Na₃Al₂I₈Br? ML-estimated electronic dielectric constant is 3.20.
Yes — the room-temperature ML-estimated Vickers hardness H_V of Eu₀.₆₁₅Ta₀.₁Ti₀.₂₀₅Al₁.₀₈ is 3.19 GPa.
One useful number: Ga1.65Cu0.3S2.7 has an ML-estimated bandgap of 2.05 eV.
Furthermore, CsCl₀.₈F₀.₂ exhibits an ML-estimated static relative permittivity of 6.5.
Answer: the room-temperature ML-estimated band gap of SiS0.06O1.94 is 7.89 electron-volts.
The ML-estimated bandgap of Zn0.43Hg0.57Se is 0.70 eV at ambient temperature.
Right, the ML-estimated static dielectric constant of CaSiGeO₅ is 13.6.
Regarding Tl₂SiTe₃, its ML-estimated bandgap is 0.83 eV.